Estimates from a network trained on simulations for known or invented materials (not calculations):

ML-r2SCAN with HSE06's shift predicts that amorphous La88Mg12 oxynitride with 65% N (remark: a learned potential made the glass; this method failed a lab check) has an estimated Tauc gap of 2.5 eV.

ML-r2SCAN+rVV10 gives V_Se^0 in KNaHfSe3 (space group P21/m) (Se-rich) a formation enthalpy of 4.0 eV.

ML-DFT (r2SCAN) gives aluminum silicon niobium oxide glass (Si/(Al+Si+Nb) = 0.18, Nb/(Al+Si+Nb) = 0.07) (remark: a learned potential made the glass) a static dielectric constant of 8.

ML-DFT (r2SCAN) predicts that the (100) face of BaCaSn (space group Pnma) has an IP of 2.1 eV.

ML-DFT (r2SCAN) gives ZnO(000-1) with a V3Pd overlayer a γ_int of -1.2 J m-2.

ML-r2SCAN with HSE06 band edges gives Nd_Sr in Sr7SiN6 (space group Pbcn) (in the growth that favours it most) (remark: further charges may be stable) a ΔHf (EF = E_VBM + Eg/2) of -0.2 eV.

ML-DFT (r2SCAN) gives InAlAs2(110) with a TaIr overlayer a γ_int of 1.1 J m-2.

ML-DFT (r2SCAN) gives amorphous In60Co22Sn18 oxide (remark: a learned potential made the glass) a static dielectric constant of 16.